Estimates, from a fitted model

Columns: ML-estimated elastic constant C44 [GPa]; ML-estimated Debye temperature [K]; ML-estimated linear thermal expansion coefficient [10⁻⁶/K]
BaAgF3: 13.2 220 18.5
Li2GaBr5: 8.4 170 31.2
Ba7Br2F12: 25.1 260 24.4
Co1.8Sn0.4Ge0.6: 81 370 13.3
VBiS4: 14.5 210 13.5
In0.73O0.27: 23.9 190 18.5
Ba2PtO4: 37.1 300 12.5
Y2RhGe3: 49.9 330 12.0
Ti1.12Ni0.88 (space group #221): 60 400 11.8
K3LiCr2O8: 13.3 310 32.5
Pd0.95Pt0.05 (space group #194): 65 270 11.6
Ba3Ge6Cl2O12: 25.5 320 12.3
CaLiF3: 45.2 550 25.4
Tl3NaCr2O8: 24.6 260 15.8
Ru0.25Zn0.75O: 44.0 380 6.7
MgGe (space group #225): 29.1 340 18.6